formula; symmetry; functional; remark; result
SiMgOxNy glass (Si:Mg = 83:17, O:N = 84:16); -; ML-r2SCAN+rVV10; a learned potential made the glass; mass per unit volume 2.53 g/cm3
La2Pt3Al5; No. 72; ML-r²SCAN; -; plasma energy ħω_p 2.73 eV
LaGa3Al; I4mm; ML-r²SCAN; -; shear modulus G 24.8 GPa
KAgUSe4; P-1; ML-r²SCAN; -; formation enthalpy -1.08 eV atom⁻¹